Surrogate-model predictions

* bixbyite indium(III) oxide (space group Ia-3, No. 206), iron diffusing interstitially, net charge 0: ML-r2SCAN meta-GGA migration barrier 0.75 eV
* hexagonal boron nitride, oxygen-sodium pair (O_i–Na_i): ML-HSE06 hybrid DFT binding energy (neutral pair from neutral constituents, isolated defects minus complex) 3.51 eV